The (102) surface plane of MgBaAsBr (P4/nmm) was studied in ML-DFT-r2SCAN, where its E_vac − E_VBM equals 4.0 eV.

SrPtIn3 (I4mm) was studied in ML-DFT-r2SCAN, where its formation energy per atom equals -0.7 eV atom⁻¹.

cubic CdF2(110) deposited on cubic YSe(100) was studied in ML-r²SCAN+rVV10 (remark: this method failed a lab check), where its work of separation (WoS) equals 2.4 J/m^2.

Within ML-r²SCAN+rVV10, ZrFeO3 (R-3) is found to have a predicted band gap of 0.9 eV.